Surrogate-model predictions

ML-estimated r²SCAN+rVV10 predicts that Pm-3m HfRu(110) on I4/mmm TiAl3(112) has a work of separation of 3.89 J/m².
ML-estimated r²SCAN+rVV10 gives perovskite CaSnO3 (010) with a Cu3TaS4 (100) overlayer a work of separation of 1.08 J/m².
ML-estimated r²SCAN+rVV10 predicts that CsICl2 (11-20) with a Cu (100) overlayer (remark: this method failed a lab check: work of separation) has a work of separation of 1.39 J/m².
ML-estimated r²SCAN+rVV10 predicts that TiO2 (100) (P42/mnm) with an Au (100) overlayer (remark: this method failed a lab check: work of separation) has a work of separation of 0.53 J/m².
ML-estimated r²SCAN+rVV10 gives Fm-3m Rh2P(111) on R-3m TlErS2(0001) (remark: this method failed a lab check: work of separation) a work of separation of 0.69 J/m².
ML-estimated r²SCAN+rVV10 predicts that Zr5Si3 (10-10) with a Ta5Si3 (110) overlayer has a work of separation of 3.96 J/m².
ML-estimated r²SCAN+rVV10 gives NbAs (101) with a Re (10-11) overlayer a work of separation of 4.29 J/m².
ML-estimated r²SCAN+rVV10 gives Nb5B6 (010) with an Ac (111) overlayer a work of separation of 2.89 J/m².
ML-estimated r²SCAN+rVV10 predicts that RbSmO2 (10-14) with a ZrS3 (001) overlayer has a work of separation of 0.6 J/m².
ML-estimated r²SCAN+rVV10 predicts that PtSe2 (0001) with a Sn (110) overlayer has a work of separation of 0.53 J/m².
ML-estimated r²SCAN+rVV10 gives P-3m1 MgI2(0001) on P63mc PbI2(0001) a work of separation of 0.15 J/m².
ML-estimated r²SCAN+rVV10 gives ScSe (100) with a CuS2 (100) overlayer a work of separation of 1.98 J/m².
ML-estimated r²SCAN+rVV10 gives PrPt2 (110) with a ScRh3 (110) overlayer a work of separation of 4.26 J/m².
ML-estimated r²SCAN+rVV10 predicts that NbTe4 (100) with a V3B4 (110) overlayer has a work of separation of 1.26 J/m².
ML-estimated r²SCAN+rVV10 predicts that NiTe2 (0001) with a LaTe (100) overlayer has a work of separation of 1.33 J/m².
ML-estimated r²SCAN+rVV10 predicts that KBrO3 (11-20) with a GeSb2Te4 (0001) overlayer has a work of separation of 0.23 J/m².
ML-estimated r²SCAN+rVV10 gives BiO2 (100) with a rhombohedral MoS2 (0001) overlayer a work of separation of 0.23 J/m².
ML-estimated r²SCAN+rVV10 gives Li (110) with a ZrN (100) overlayer a work of separation of 1.44 J/m².
ML-estimated r²SCAN+rVV10 gives P-3m1 Sc2C(0001) on P-3m1 Co2AlSi2(0001) a work of separation of 3.43 J/m².
ML-estimated r²SCAN+rVV10 gives BaSb2O6 (11-20) with a Pd (100) overlayer (remark: this method failed a lab check: work of separation) a work of separation of 1.52 J/m².
ML-estimated r²SCAN+rVV10 gives ZnO (11-20) with a TaAs (001) overlayer (remark: this method failed a lab check: work of separation) a work of separation of 2.83 J/m².
ML-estimated r²SCAN+rVV10 predicts that Pd4S (100) with a Bi4Se3 (0001) overlayer has a work of separation of 1.7 J/m².
ML-estimated r²SCAN+rVV10 predicts that In4Sn3O12 (001) with a XeF2 (101) overlayer has a work of separation of 0.52 J/m².
ML-estimated r²SCAN+rVV10 predicts that InSe (0001) (P-6m2) with a ZrH2 (112) overlayer (remark: this method failed a lab check: work of separation) has a work of separation of 0.95 J/m².
ML-estimated r²SCAN+rVV10 predicts that Pm-3m HoRh(110) on I-42d SiO2(110) (remark: this method failed a lab check: work of separation) has a work of separation of 2.61 J/m².
ML-estimated r²SCAN+rVV10 gives Im-3m Cs(110) on R-3m Sr2NI(0001) (remark: this method failed a lab check: work of separation) a work of separation of 0.36 J/m².
ML-estimated r²SCAN+rVV10 gives Hf(0001) on Ta2O5(111) (B-type pentoxide structure) (remark: this method failed a lab check: a work of adhesion's change between two substrates) a work of separation of 2.77 J/m².
ML-estimated r²SCAN+rVV10 predicts that CaH2 (001) with a PtTe (0001) overlayer (remark: this method failed a lab check: work of separation) has a work of separation of 0.5 J/m².
ML-estimated r²SCAN+rVV10 gives Pnma PtSi(100) on P6/mmm YbSi2(11-20) a work of separation of 2.36 J/m².
ML-estimated r²SCAN+rVV10 predicts that RuSi (110) with an YP (100) overlayer (remark: this method failed a lab check: work of separation) has a work of separation of 1.77 J/m².
ML-estimated r²SCAN+rVV10 gives MgSb2O6 (100) with a bcc W (110) overlayer (remark: this method failed a lab check: work of separation) a work of separation of 3.72 J/m².
ML-estimated r²SCAN+rVV10 gives ScSe (100) with a Ti2C (100) overlayer a work of separation of 1.53 J/m².